Rough figures, taken from calculations and perturbed at random.

As for a Σ3(112) grain boundary in Cu with O in hole 1 and O in hole 2 and O for its tight atom, the grain boundary segregation energy per defect with approximate DFT-r2SCAN comes out at -1.1 eV.
Approximate DFT-HSE06 puts the (4-/2-) transition level above the valence band for the H(i)–F(O) pair in wurtzite BeO (remark: some electrons of F_O–H_i(-4) may be the host's own; F_O–H_i(-4) may not be converged) at 8.98 eV.
The approximate DFT-HSE06 binding energy (energy released on pairing) for neutral defects for the P(S)–N(S) pair in 2H-MoS2 is 0.8 eV.
For a system consisting of an orthorhombic LaRh(111)/rhombohedral GeTe(11-20) stack (remark: this method failed a lab check: work of separation), the approximate r2SCAN+rVV10 interfacial work of separation is about 2.5 J/m2.
The short answer is that the approximate r2SCAN+rVV10 with HSE06 band edges VBO (bottom layer − the top layer) for the 2D heterostructure Mo0.75W0.25Te2/HfSe2 (remark: this method failed a lab check: barrier for holes) is -1.0 eV.
